Surrogate-model predictions

Cu hopping between interstitial positions in anatase titanium dioxide in I4<sub>1</sub>/amd (q=+3) was studied in surrogate DFT-HSE06, where its migration barrier equals 1.02 eV.
Within surrogate DFT-r2SCAN, Ga migration by the vacancy mechanism in ZrO2 in P42/nmc (tetragonal, on Zr's site, paired with a vacancy of Zr, charge -5) is found to have a migration barrier of 2.6 eV.
Within surrogate DFT-r2SCAN, diffusion of the Sc<sub>Si</sub>-V<sub>Si</sub> complex in 3C-silicon carbide in F-43m (q=-1) is found to have a migration barrier of 4.58 eV.
Ti migration by the vacancy mechanism in ZnSe in F-43m (zinc-blende, on Zn's site, paired with a vacancy of Zn, charge -2) was studied in ML-predicted DFT-r2SCAN, where its migration barrier equals 1.55 eV.
Within ML-DFT-HSE06, Sn hopping between interstitial positions in corundum aluminum oxide in R-3c (q=+2) is found to have a migration barrier of 2.49 eV.
W migration by the interstitial mechanism in Sc2O3 in Ia-3 (bixbyite, charge +4) was studied in ML-estimated DFT-HSE06, where its migration barrier equals 2.26 eV.
Within estimated DFT-HSE06, Ti hopping between interstitial positions in zinc blende ZnTe in F-43m (q=+4) is found to have a migration barrier of 1.55 eV.
Diffusion of the Sb<sub>Ge</sub>-V<sub>Ge</sub> complex in diamond-cubic germanium in Fd-3m (q=-1) was studied in estimated DFT-HSE06, where its migration barrier equals 0.89 eV.